Formula, Space group, Functional, Formation energy [eV/atom]
Ga2Al3La3, #63, ML-DFT (r2SCAN), -0.59
CuPdZr2, #38, ML-DFT (r2SCAN), -0.39
Rh5FeCdBa2, #71, ML-DFT (r2SCAN), -0.15
SnScSe, #156, ML-r2SCAN+rVV10, -1.13
W6Zn30BeN39, #8, ML-DFT (r2SCAN), -0.22
Th2SiO7, #88, ML-r2SCAN+rVV10, -3.40
Ga2Zn5Ni5, #12, ML-DFT (r2SCAN), -0.23
CeU2Rb2Te6, #12, ML-r2SCAN+rVV10, -1.32
Co4Pt7Y3, #12, ML-DFT (r2SCAN), -0.71
In3KCs2F12, #166, ML-DFT (r2SCAN), -2.94
DyVO4 (dysprosium vanadate), #14, ML-DFT (r2SCAN), -3.28
C14H14ClTaO4, #2, ML-r2SCAN+rVV10, -0.37
Ba3In3Al2, Pna21, ML-DFT (r2SCAN), -0.45
Rh4Ag2HfSi, #129, ML-DFT (r2SCAN), -0.56
CdAg3Hg2As7Pd16, #38, ML-DFT (r2SCAN), -0.29
Ta2SnTi4O14, #15, ML-DFT (r2SCAN), -3.06
Sn4V4Sm3, #71, ML-DFT (r2SCAN), -0.50
Pt3Pd2Hf3, #71, ML-DFT (r2SCAN), -1.01
NpAsO4F2, #59, ML-r2SCAN+rVV10, -2.55
GaHg2LiTe4, #31, ML-r2SCAN+rVV10, -0.42
UY6O12, #148, ML-hybrid DFT (HSE06), -3.68
In7IrPt24, I4/mcm, ML-DFT (r2SCAN), -0.35
C9H7CrNO3, P-1, ML-r2SCAN+rVV10, -0.28
CuAgTl2Se4, #82, ML-r2SCAN+rVV10, -0.24